ZnTe/MgTe0.5Se0.5 heterojunction, coherently strained to (001)-oriented InP; ML-HSE06 + SOC (remark: this method failed a lab check); conduction band lineup (MgSe0.5Te0.5 measured from ZnTe): -0.2 eV
InAs/In0.6875Ga0.3125As0.6875P0.3125 heterojunction, coherently strained to (001)-oriented InP; ML-HSE06 + SOC (remark: this method failed a lab check); conduction band lineup (In0.6875Ga0.3125As0.6875P0.3125 measured from InAs): 0.2 eV
AlSb/AlSb0.625As0.375 heterojunction, coherently strained to (001)-oriented InP; ML-HSE06 + SOC (remark: this method failed a lab check); conduction band lineup (AlAs0.375Sb0.625 measured from AlSb): 0.0 eV
Ga0.375In0.625As/Al0.125In0.875As heterojunction, coherently strained to (001)-oriented InAs; ML-HSE06 + SOC (remark: this method failed a lab check); conduction band lineup (In0.875Al0.125As measured from In0.625Ga0.375As): 0.1 eV
Ga0.4375In0.5625P/Ga0.5In0.5As heterojunction, coherently strained to (110)-oriented InAs0.4375P0.5625; ML-HSE06 + SOC (remark: this method failed a lab check); conduction band lineup (In0.5Ga0.5As measured from In0.5625Ga0.4375P): -0.3 eV
Al0.0625In0.9375As/Al0.375In0.625As heterojunction, coherently strained to (001)-oriented Ga0.75Al0.25As; ML-HSE06 + SOC (remark: this method failed a lab check); conduction band lineup (In0.625Al0.375As measured from In0.9375Al0.0625As): 0.5 eV
Zn0.3125Hg0.6875Se/CdSe0.625S0.375 heterojunction, coherently strained to (001)-oriented Cd0.6875Mg0.3125Se; ML-HSE06 + SOC (remark: this method failed a lab check); conduction band lineup (CdS0.375Se0.625 measured from Hg0.6875Zn0.3125Se): 0.7 eV
In0.25Al0.25Ga0.5As0.25Sb0.75/InSb heterojunction, coherently strained to (001)-oriented InAs; ML-HSE06 + SOC (remark: this method failed a lab check); conduction band lineup (InSb measured from In0.25Al0.25Ga0.5As0.25Sb0.75): -0.1 eV
GaSb/In0.5Al0.375Ga0.125As heterojunction, coherently strained to (001)-oriented InP; ML-HSE06 + SOC (remark: this method failed a lab check); conduction band lineup (In0.5Al0.375Ga0.125As measured from GaSb): -0.5 eV
Al0.875Ga0.125Sb/GaAs0.625P0.375 on GaAs(001); ML-HSE06 + SOC (remark: this method failed a lab check); conduction band lineup (GaAs0.625P0.375 measured from Al0.875Ga0.125Sb): 0.2 eV
Cd0.5625Zn0.4375Se/In0.4375Al0.1875Ga0.375As heterojunction, coherently strained to (001)-oriented GaAs; ML-HSE06 + SOC (remark: this method failed a lab check); conduction band lineup (In0.4375Al0.1875Ga0.375As measured from Zn0.4375Cd0.5625Se): 0.2 eV
Cd0.625Mg0.375S0.8125Te0.1875/GaSb0.3125As0.6875 heterojunction, coherently strained to (001)-oriented InP; ML-HSE06 + SOC (remark: this method failed a lab check); conduction band lineup (GaAs0.6875Sb0.3125 measured from Cd0.625Mg0.375S0.8125Te0.1875): -0.1 eV